According to ML-r2SCAN on a learned potential's paths, O vacancy diffusion in CaAl2O4 (monocalcium aluminate) in No. 227 (ion charge: -2, path: the easiest) has a diffusion barrier of 0.48 eV. At the ML-r2SCAN on a learned potential's paths level, O vacancy diffusion in La2O3 (lanthana) in No. 114 (ion charge: -2, path: the easiest) shows a diffusion barrier of 0.47 eV. At the ML-r2SCAN on a learned potential's paths level, P migration by the interstitial mechanism in CsK2Au3P2 in R-3m (path: the easiest) shows a diffusion barrier of 0.62 eV. At the ML-HSE06 on a learned potential's paths level, O migration by the vacancy mechanism in CuMg30AlO32 in P4/mmm (charge: -2, path: the easiest) shows a diffusion barrier of 2.54 eV. At the ML-r2SCAN on a learned potential's paths level, diffusion of interstitial Si in ZrSi2 (zirconium disilicide) in No. 63 (path: the easiest) shows a diffusion barrier of 0.83 eV. At the ML-HSE06 on a learned potential's paths level, O vacancy diffusion in Cu2NiO3 in No. 65 (ion charge: -2, path: the easiest) shows a diffusion barrier of 1.17 eV. According to ML-r2SCAN on a learned potential's paths, diffusion of interstitial Ag in Ba2Ag2NiO2Se2 in No. 139 (ion charge: 1, path: the easiest) has a diffusion barrier of 0.01 eV. According to ML-r2SCAN on a learned potential's paths, diffusion of interstitial Ni in Ni7Pt in No. 225 (path: the easiest) has a diffusion barrier of 0.21 eV.